At the ML-r²SCAN level, In4NbAu2P3 [P-4m2, tetragonal] shows a speed of sound (longitudinal) of 3.70 km s⁻¹.
According to ML-r²SCAN+rVV10 with HSE06 band edges, vanadium on the Ni site in Ni3Tl2S4 [Fmmm, orthorhombic] (growth conditions giving the lowest defect formation energy) (remark: further charges may be stable) has a defect formation energy of the -1 charge state for EF at the valence band edge of 3.30 eV.
According to ML-r²SCAN, Cu2InKSi8P4S4 [P21/m, monoclinic] has a predicted minimum direct band gap of 1.22 eV.
According to ML-r²SCAN, Ba3Sr21Cu4P28 [Fdd2] (at 300 K) has a median heat-carrier lifetime of 12.3 ps.
According to ML-r²SCAN, Au2RhSc [Pm, monoclinic] has a DOS(EF) of 0.265 per eV per atom.
At the ML-r²SCAN+rVV10 level, PuSc5Zn4 [Immm] shows a vm of 3.04 km s⁻¹.
At the ML-r²SCAN+rVV10 level, Ba2Mg4GaPdRu [P-4m2] shows a wavelength of the dip in reflectivity of 510 nm.
At the ML-DD-r²SCANH with spin-orbit coupling level, LuInTeO6 [P312, trigonal] shows a lowest direct band-to-band transition energy minus band gap in DD-r2SCANH of 0.061 eV.
According to ML-r²SCAN+rVV10, Ga2Se2S [Imm2, orthorhombic] (evaluated at temperature T = 300 K) has a phononic thermal diffusivity of 6.1 mm²/s.
According to ML-r²SCAN+rVV10, ZrIn3Te4 [P-43m, cubic] has a reflectance at 633 nm of 35.3 %.
At the ML-HSE level, IrRb2H4 [P42/mnm, tetragonal] shows a refractive index (RI) of 1.76.
At the ML-HSE06 with spin–orbit coupling level, the InP0.3125As0.6875/AlSb0.6875As0.3125 interface, pseudomorphic on In0.125Al0.875Sb(001) shows a predicted band gap of InAs0.6875P0.3125 of 0.305 eV.
At the ML-r²SCAN+rVV10 level, a SnO (001) (P4/nmm)/ZnSe (110) (F-43m) stack shows an interface dipole (ID) of -0.78 eV.
At the ML-r²SCAN+rVV10 level, Zn4CdO4S [Imm2, orthorhombic] shows a F_vib(200 K) of 37.1 meV atom⁻¹.
According to ML-r²SCAN+rVV10, Ba0.44Si0.3B0.26O1.43 glass (remark: a learned potential made the glass) has a bond length (mean) of 2.322 Å.
At the ML-r²SCAN level, a neutral Pd-site vacancy in AlPd5Se [P4/mmm, tetragonal] (under palladium-rich conditions) shows an unrelaxed formation energy E_f of 0.96 eV.
According to ML-r²SCAN with HSE06's shift, Zr0.43Ti0.43Nb0.14O2.07 glass (remark: a learned potential made the glass; this method failed a lab check) has an index of refraction at 633 nm of 2.293.
According to ML-r²SCAN, Yb4Sb3As [Cmmm] has a Fermi velocity vF (rms) of 1.69 ×10⁵ m/s.
At the ML-r²SCAN+U level, NiCaSi2O6 clinopyroxene shows a log-log slope of magnetic moment versus volume of -0.01.
At the ML-r²SCAN+rVV10 shifted to the HSE06 gap level, FrNpBr6 [P42/m] shows a long-wavelength refractive-index anisotropy of 0.037.
At the ML-r²SCAN+rVV10 shifted to the HSE06 gap level, Si2H8N5O3P [P21/c] shows a RI (long-wavelength limit) of 1.60.
At the ML-r²SCAN+rVV10 level, C12F10O2TcS2 [P21/c, monoclinic] shows a stiffness matrix element C66 of 6.2 GPa.
According to ML-r²SCAN, Sn4PdRh3 [Pm, monoclinic] has an absorption cross section per unit volume of a small sphere in water from 700 to 1350 nm of 5.12 μm²/μm³.
At the ML-r²SCAN level, SrAg2Ir [R-3m] shows a reflectance at 633 nm of 52.7 %.